According to ML-r²SCAN, the (001) face of W5B2 (C2/m) has a WF of 4.83 eV.
According to ML-HSE, MnCd2AuO6 (Cmmm) has a predicted E_g of 1.44 eV.
At the ML-r²SCAN level, the V impurity in Mo at T = 850 K shows a grain-boundary segregation free energy ΔG_seg of -0.02 eV.
At the ML-r2SCAN+rVV10 level, a-(Bi0.81Al0.19)2O3 (remark: a learned potential made the glass) shows a modulus of elasticity of 48.3 GPa.
According to ML-r2SCAN+rVV10, CuAu (101) deposited on polar orthorhombic hafnia-type ZrO2 (110) (remark: this method failed a lab check) has a work of separation W_sep of 1.18 J/m^2.
At the ML-HSE06+SOC level, the In0.0625Al0.9375As0.1875P0.8125/In0.125Al0.625Ga0.25As0.4375Sb0.5625 heterojunction, coherently strained to (110)-oriented Ge (remark: this method failed a lab check) shows a valence band discontinuity ΔE_v (positive if higher in In0.0625Al0.9375As0.1875P0.8125) of -1.37 eV.
According to ML-r2SCAN with HSE06 band edges, interstitial H in SrMg5O6 (C2/m) (in the growth that favours it most) (remark: further charges may be stable) has a formation energy with the Fermi level at midgap of 1.14 eV.
At the ML-r2SCAN with HSE06's shift level, amorphous La81Fe19 oxide (remark: a learned potential made the glass; this method failed a lab check) shows a predicted E_Tauc of 4.37 eV.
At the ML-r2SCAN with HSE06 band edges level, a Sb substitutional on Ge (Sb_Ge) in MgGeSiO5 (C2/c) (optimal growth conditions for forming the defect) (remark: further charges may be stable) shows a formation energy with the Fermi level at midgap of 0.08 eV.
At the ML-r²SCAN level, Sr at infinite dilution in Al (P63/mmc) shows a solution energy relative to the elemental solute of 1.43 eV.
At the ML-HSE level, Zn6Ge3As7P (P21) shows a predicted E_g of 1.19 eV.
According to an ML model of the study of a defect (r2SCAN+rVV10, against HSE06's band edges), interstitial H (H_i) in Cd3ZnTe4 (P63mc) (remark: further charges may be stable) has an E_f(defect) at E_F = (E_V + E_C)/2 for the most favorable chemical potentials of 2.04 eV.
At the ML-r2SCAN+rVV10 level, TbZn (111) on top of TiAl3 (101), coincidence cell 4 (remark: this method failed a lab check) shows a work of separation W_sep of 2.98 J/m^2.
At the ML-r²SCAN level, Y2Sc3Al8Ni4Ir2 (P1) shows a formation energy of -0.74 eV per atom.
According to ML-r2SCAN+rVV10, the (101) surface of MgAlCrS4 (Imma) (from the bulk band edges) has a VBM depth below vacuum of 5.40 eV.
According to ML-r2SCAN+rVV10 with HSE06 band edges, the Cu2O (110)/SnSe (100) [Pnma] interface has a valence band discontinuity ΔE_v (positive if higher in Cu2O) of -0.05 eV.
At the ML model of a dielectric-dependent hybrid+SOC level, the K0.5Na0.5Nb0.5Sb0.5O3/CaSnO3 heterojunction, coherently strained to (001)-oriented LaAl0.5Sc0.5O3 (remark: this method failed a lab check) shows a valence band discontinuity ΔE_v (positive if higher in K0.5Na0.5Nb0.5Sb0.5O3) of 0.30 eV.
According to ML-r2SCAN+rVV10 with HSE06 band edges, TiAl (001) on a KBr (100) substrate (remark: this method failed a lab check) has an n-type barrier height of 0.60 eV.
At the ML-HSE06+SOC level, the Al0.5In0.5As/In0.5625Ga0.4375As0.875P0.125 heterojunction, coherently strained to (001)-oriented GaAs (remark: this method failed a lab check) shows a conduction band discontinuity ΔE_c (positive if higher in In0.5625Ga0.4375As0.875P0.125) of -0.47 eV.
According to ML-r²SCAN, Sc11Ta3O24 (P1) has an ε_∞ of 4.61.
According to ML-HSE, Lu2SnRh3S3 (Pm-3m) has a predicted E_g of 0.00 eV.
According to ML-r2SCAN+rVV10 with HSE06 band edges, the Li3TaO4 (001)/AlAs (110) interface has a valence band discontinuity ΔE_v (positive if higher in Li3TaO4) of -3.47 eV.
At the ML-r2SCAN+rVV10 level, MgHgSnSiAs4 (I-4) shows a bulk modulus K of 62 GPa.
At the ML-r²SCAN level, SrMg3Al (P21/m) shows a resistivity ρ at 300 K of 28.5 micro-ohm cm.